Machine-learning estimates, not calculations

With ML-estimated r²SCAN+rVV10, we obtain for Pnma NiSi(011) on P6222 TaGe2(10-10) a work of separation of 3.42 J/m².